Machine-learning estimates, not calculations

surrogate r2SCAN+rVV10 gives Fm-3m Cu(100)/Imm2 Cu2SnTe3(101) a work of separation of 1.65 J/m².
surrogate r2SCAN+rVV10 predicts that P6_3/mmc Ti(10-10)/Pm-3m LaMg(111) has a work of separation of 2.69 J/m².
surrogate r2SCAN+rVV10 gives Fm-3m Ir(110)/R-3 CaPdF6(01-12) (remark: this method failed a lab check: work of separation) a work of separation of 2.29 J/m².
surrogate r2SCAN+rVV10 gives Pm-3m TlBr(110)/F-43m ScPdSb(110) a work of separation of 1.08 J/m².